# Machine-learning estimates for possibly hypothetical materials

MgNi2Ga [Fm-3m] by ML-r2SCAN => interband ε2 (1.25 eV) 9
La2PdPt3P4 [P-4m2] by ML-r2SCAN => interband ε2 (1.25 eV) 20
monoclinic Ag1 Ga5 La6 [No. 12] by ML-r2SCAN => interband ε2 (1.25 eV) 40
SPdAg2In4 [R-3m] by ML-r2SCAN => interband ε2 (1.25 eV) 31
monoclinic Ag2 Al2 Bi6 Ga3 Zn26 [No. 12] by ML-r2SCAN => interband ε2 (1.25 eV) 59
La4V2SiNi15Ge2 [P-4] by ML-r2SCAN => interband ε2 (1.25 eV) 40
monoclinic B12 Fe8 Ni1 Sc2 [No. 15] by ML-r2SCAN => interband ε2 (1.25 eV) 32
orthorhombic ordered In0.125Ga0.75Al0.125 [No. 38] by ML-r2SCAN => interband ε2 (1.25 eV) 51
tetragonal Al1 Mg2 Ni1 [No. 127] by ML-r2SCAN => interband ε2 (1.25 eV) 30
orthorhombic Al3 Ru1 [No. 63] by ML-r2SCAN => interband ε2 (1.25 eV) 15
YVB4 [P1] by ML-r2SCAN => interband ε2 (1.25 eV) 25
triclinic Al6 Cu1 Hf1 [No. 1] by ML-r2SCAN => interband ε2 (1.25 eV) 48